Machine-learning estimates, not calculations

* P63/mmc Zr(10-10) with a P6/mmm ThIr5(10-10) overlayer: estimated r²SCAN+rVV10 work of separation 6 J/m²
* Pm-3m FeNi3(100) with a Fd-3m TiW(110) [bcc (110)] overlayer: estimated r²SCAN+rVV10 work of separation 5.92 J/m²
* Pm-3m CsCl(110) with an Ia-3 Mg3P2(110) overlayer: estimated r²SCAN+rVV10 work of separation 0.59 J/m²
* Fm-3m BaF2(110) on I4/mmm BaO2(001): estimated r²SCAN+rVV10 work of separation 0.4 J/m²
* Cmcm CaAg(001) on Fm-3m SrF2(110): estimated r²SCAN+rVV10 (remark: this method failed a lab check: work of separation) work of separation 0.9 J/m²
* Pm-3m ZrRh3(111) on Fd-3m CoAl2O4(111): estimated r²SCAN+rVV10 (remark: this method failed a lab check: work of separation) work of separation 2.33 J/m²
* Pm-3m YPd3(100) with a Pm-3m ScAl3(111) overlayer: estimated r²SCAN+rVV10 work of separation 3.74 J/m²
* interface between Cr(110) and O-terminated PtCoO2(0001): estimated r²SCAN+rVV10 (remark: this method has passed no lab check, and failed one on pairs that react) work of separation 4.62 J/m²
* Pm-3m RuAl(100) on P3121 BeF2(10-11): estimated r²SCAN+rVV10 (remark: this method failed a lab check: work of separation) work of separation 0.9 J/m²
* Pmmn Cu3Al(100) with a Pm-3m TmTl(110) overlayer: estimated r²SCAN+rVV10 work of separation 2.39 J/m²
* Pm-3m NiAl(111) with a Pm-3n V3Sn(100) overlayer: estimated r²SCAN+rVV10 work of separation 3.87 J/m²
* Pb(111) on MoO2(100) (tugarinovite structure): estimated r²SCAN+rVV10 (remark: this method has passed no lab check, and failed one on pairs that react) work of separation 0.63 J/m²